To the reader: each result here is what a machine-learned model estimates the named functional would give, not a calculation or measurement. Some random noise has been added.

Density functional theory with estimated DFT-HSE06 puts the binding energy Eb (neutral pair from neutral constituents, > 0 is attractive) for the nickel–sulfur complex (Ni_i–S_i) in α-Ge at 1.0 eV.
With exchange and correlation described by estimated DFT-HSE06, the binding energy (positive if they attract) (between neutral defects) for interstitial Ta next to interstitial vanadium in diamond cubic Si (Fd-3m) is 1.07 eV.
Modelling the S interstitial bound to a complex of one vacancy and four B on adjoining lattice sites in diamond cubic Si (remark: all defects neutral) with estimated DFT-HSE06, one finds that the interstitial trapping energy is 4.91 eV.
Within the estimated DFT-HSE06 approximation, the association energy (neutral pair from neutral constituents, > 0 is attractive) for the Cu–Ni complex (Cu_Si–Ni_i) in diamond cubic elemental silicon takes the value 1.4 eV.
